Rough figures, taken from calculations and perturbed at random

compound  space group  system  method  remark  result
wurtzite AlN  P63mc  single Ga atom replacing Al paired with an extra N atom between lattice sites at nearest-neighbour distance  approximate HSE06  -  binding energy (positive if they attract) (between neutral defects) -0.13 eV
m-HfO2  -  Sc on Hf's site next to Ti on Hf's site  approximate HSE06  -  neutral-state association energy -0.48 eV
zinc-blende InP  -  S on P's site next to interstitial H  approximate HSE06  -  binding energy of the neutral pair 1.06 eV
diamond (C)  -  first-neighbour pair formed by S substituting for C and Si substituting for C  approximate HSE06  -  binding energy (positive if they attract) (S_C(+1) + Si_C(0) → S_C–Si_C(+1)) -0.47 eV
α-quartz SiO2  -  nearest-neighbor pair of F in place of one O atom and As replacing a Si atom  approximate HSE06  -  binding energy (attraction positive) for As_Si(-1) + F_O(+1) → As_Si–F_O(0) 4.06 eV
HfZrO4  Pc  complex of an Al atom occupying a Hf site and a C atom occupying an O site, an ordered alloy  approximate HSE06  -  binding energy of the complex formed via Al_Hf(-1) + C_O(-2) → Al_Hf–C_O(-3) 0.03 eV
germanium  -  Si on Ge's site next to Si on Ge's site  approximate HSE06  -  binding energy (Fermi level at the conduction band's bottom) -0.17 eV
wurtzite GaN  -  B substituting for Ga and Li on the Ga sublattice on neighbouring sites  approximate HSE06  -  neutral-state association energy 0.21 eV
ZB GaAs  -  Ga on As's site next to N on As's site  approximate HSE06  -  fixed-charge binding energy (q = -1) 0.11 eV
4H-SiC  P63mc  Si substituting for C in the first coordination shell of one Ti atom in place of a host Si atom  approximate HSE06  -  pair binding energy (Si_C(+1) + Ti_Si(0) → Si_C–Ti_Si(+1)) 0.92 eV
diamond cubic Si  Fd-3m  Co_i interstitial beside Ge replacing a Si atom  approximate HSE06  -  binding energy associated with Ge_Si(0) + Co_i(+1) → Ge_Si–Co_i(+1) -0.55 eV
monoclinic ZrO2  -  Mg on the Zr sublattice and one Ge atom in place of a host Zr atom on neighbouring sites  approximate HSE06  -  binding energy (positive if they attract) (Ge_Zr(-2) + Mg_Zr(-2) → Ge_Zr–Mg_Zr(-4)) -0.37 eV
bulk 2H-WS2  -  nearest-neighbor pair of a missing W atom and a vacant W site  approximate HSE06  v_W–v_W(-2) may not be converged  binding energy (positive if they attract) (v_W(-1) + v_W(-1) → v_W–v_W(-2)) 1.87 eV
bixbyite In2O3  -  Mo in place of one In atom beside Ge substituting for In  approximate HSE06  -  energy released by the reaction Ge_In(+1) + Mo_In(+2) → Ge_In–Mo_In(+3) -0.57 eV
sapphire (Al2O3)  -  Hf occupying one Al site in the first coordination shell of Zn substituting for Al  approximate HSE06  -  defect-pair binding energy for Hf_Al(+1) + Zn_Al(+1) → Hf_Al–Zn_Al(+2) -0.62 eV
beta-Ga2O3  C2/m  Al on Ga's site next to Mg on Ga's site  approximate HSE06  -  binding energy in the neutral charge state -0.03 eV